Estimates, from a fitted model

# ML-estimated melting point [K]; ML-estimated shear modulus [GPa]; ML-estimated hardness H [GPa]; ML-estimated Debye temperature [K]; ML-estimated thermal conductivity k [W/(m K)]
BeK2Cl4 = 771, 8, 0.55, 224, 1.30
ordered Zn0.5Hg0.5 = 431, 16, 0.445, 141, 53
Se3WPb8O20 = 1118, 18, 2.01, 208, 0.92
TiCo2Ir = 1779, 110, 5.2, 414, 42.2
Ce11S20 = 1976, 40, 3.40, 306, 1.83
PH3O = 250, 6.5, 1.23, 282, 2.31
In2Zn3Se2 (space group R-3m, rhombohedral) = 851, 23, 1.78, 209, 2.74
CdF4Li2 = 1024, 24, 1.74, 365, 2.39
Sr3Tl2CuBr10 = 788, 8, 0.78, 138, 0.490
Y3K3Xe2F16 = 914, 17, 2.01, 246, 1.34
CdRb2Br4 = 776, 6.4, 0.331, 129, 0.68
PbRu2 = 1371, 43, 3.37, 200, 8.2
Rb2Hg3I8 = 544, 5.5, 0.409, 91.4, 0.290
Cu2Sn = 957, 40, 4.05, 289, 90
Cr6Ge5 = 1301, 75, 5.4, 450, 2.34
KS8 = 457, 6.6, 0.79, 194, 1.45
NbLuF8 = 772, 26, 2.86, 292, 1.59
CdNa6I8 (space group Fm-3m, cubic) = 763, 7.3, 0.365, 140, 0.53
MnAs2 = 1105, 53, 4.86, 352, 4.77
Li4Ca3P6Si2 = 1546, 38, 5.5, 454, 4.34
GeO = 1023, 33, 3.52, 380, 6.4
SbS4 = 594, 11, 0.77, 194, 1.68
Si3Ru7 (space group P63mc, hexagonal) = 1986, 100, 9.4, 421, 9.0
Nb3Ca5O12F = 1948, 49, 6.1, 479, 1.85